# Machine-learning estimates for possibly hypothetical materials

Ti11MnIn10Ge (space group No. 186), pair of In_Ti and Ti_In antisite defects, charge: 0 by ML-DFT (r2SCAN) => total energy change on exchanging the positions of two nearby atoms 1.04 eV
Nd4MgZnSi2O12 (space group No. 15) by ML-r²SCANh (remark: 4f levels left out) => estimated Eg 5.67 eV
lead telluride (space group No. 225), lead antisite on the tellurium site (PbTe) by ML-r²SCAN+rVV10 with HSE06 band edges (remark: further charges may be stable) => donor level (+/0) above Ev 0.44 eV
MgBaS2 (space group No. 115) by ML-DFT (r2SCAN) => ε_inf 4.34
rhodium, dilute-limit Li incorporation by ML-DFT (r2SCAN) => heat of solution with respect to the pure elemental solute -0.19 eV
ScZr2In (space group No. 123) by ML-DFT (r2SCAN) => ΔEf -0.27 eV atom⁻¹
lutetium oxyfluoride (space group No. 129) by ML-hybrid DFT (HSE06) => ε_inf 3.19
Mg6Ni5Cu (space group No. 65), (131)-oriented surface by ML-DFT (r2SCAN) => E_vac − EF 4.05 eV
In0.1875Ga0.8125P0.8125Sb0.1875–Ge heterointerface, coherently strained to (110)-oriented InP by ML-HSE06 + spin-orbit coupling (remark: this method failed a lab check) => ΔEc (Ge relative to In0.1875Ga0.8125P0.8125Sb0.1875) -0.38 eV
Sn2VF8 (space group No. 12), (20-1)-oriented surface, from the bulk band edges by ML-r²SCAN+U => ionization energy 7.04 eV
Sr3Ca2Zn6Sn4F40 (space group No. 42) by ML-DFT (r2SCAN) => hole effective mass 6.8 m₀
A15 tungsten, dilute-limit Te incorporation by ML-DFT (r2SCAN) => heat of solution with respect to the pure elemental solute 3.04 eV
Ti2Ge3B3Ru2 (space group P-31m) by ML-r²SCAN+rVV10 => ΔEf -0.44 eV atom⁻¹
a-Hf–Lu–O (29.9 at.% Hf, 4.1 at.% Lu and 66 at.% O) by ML-DFT (r2SCAN) (remark: a learned potential made the glass) => static relative permittivity εr 18.6
AlGaN2(0001)–Ti3Pd5 interface by ML-r²SCAN with HSE06 band edges (remark: this method failed a lab check) => φBn 1.28 eV
NaCuZrS3 (space group No. 62), pair of Cu_Zr and Zr_Cu antisite defects, charge: 0 by ML-DFT (r2SCAN) => total energy change on exchanging the positions of two nearby atoms 2.05 eV
Immm Rb2PtS2(011) on I4/mmm KAgO(110), fit 2 by ML-r²SCAN+rVV10 (remark: this method failed a lab check) => work per unit area to separate the interface into two free surfaces 0.37 J/m2
a-GeSiSe (atomic ratio Ge:Si:Se = 43:21:36) by an ML model of a learned potential => dens. 4.19 g cm⁻³
HfTe2/ML WSe2 junction by ML-r²SCAN+rVV10 => unrelaxed separation energy per unit area 0.26 J/m2
Ba2HfIrO6 (space group P-3m1) by ML-hybrid DFT (HSE06) => estimated Eg 0.82 eV
Sr2Tb2CuHg6Au9 (space group Pmmn) by ML-DFT (r2SCAN) => plasma frequency ωp 4.16 eV
LiSb(BO3)2 (space group No. 14) by ML-DFT (r2SCAN) => bulk modulus 94 GPa
CaLaGa5Ge5 (space group No. 47), pair of Ge_Ga and Ga_Ge antisite defects, charge: 0 by ML-DFT (r2SCAN) => total energy change on exchanging the positions of two nearby atoms 0.22 eV
PdBi2 on CdSe(0001) by ML-r²SCAN with HSE06 band edges (remark: this method failed a lab check) => φBn -0.06 eV